formula  space group  theory  ΔE to next VB (same spin) [eV]
RbBa2Ni2F11  I4/mmm  ML-r2SCAN+U  0.012
GdI2F  C2/m  ML-r2SCAN+U+rVV10  0.143
WCrYCaO6  Pc  ML-r2SCAN+U  0.003
Ba6CoN5  P63/mcm  ML-r2SCAN  0.007
KMo3O6(PO4)2  P21/m  ML-r2SCAN+U  0.010
Sr2ZnPuO6  I4/m  ML-r2SCAN  0.723
KNpSe2Cl  P-1  ML-r2SCAN+rVV10  0.043
perovskite CrDyO3  -  ML-r2SCAN+U  0.000
Mn8Sb16O33  Pm  ML-r2SCAN+U  0.019
MoNpCa2Se6  C2/m  ML-r2SCAN+U  0.104
NpCaRb2Se4  P2/m  ML-r2SCAN+rVV10  0.137
IrPt15Se16  Fmmm  ML-r2SCAN  0.050
PuScNa2S4  P2/m  ML-r2SCAN  0.143
Rb12UH12  P31c  ML-r2SCAN  0.015
Sn2CuCa2F14  P-3  ML-r2SCAN  0.576
Co2TiLa4Ca2O14  Pm  ML-r2SCAN+U  0.018
Rh3MnRb3S8  R-3m  ML-r2SCAN  0.002
RuTa2MgPm2Br22  C2/m  ML-r2SCAN+rVV10  0.086
Pu3CaTl4O12  Im-3m  ML-r2SCAN  0.189
Sn12H8CoCuN8O4  C2/c  ML-r2SCAN+rVV10  0.015
VLuCs2F6  R-3m  ML-r2SCAN+U  0.005
O12H8MnN4S2  C2/c  ML-r2SCAN+rVV10  0.030
CoBaP2O7  P21/c  ML-r2SCAN+U  0.000
Gd2Yb3Cl5O5  P4mm  ML-r2SCAN+rVV10  0.006